Surrogate-model predictions for real and hypothetical materials (not simulated directly).

Task: estimate the ML-r²SCAN+rVV10 shifted to the HSE06 gap result for Rb2SrCl4 (I-4).
Answer: refractive index at 589 nm (across c) 1.63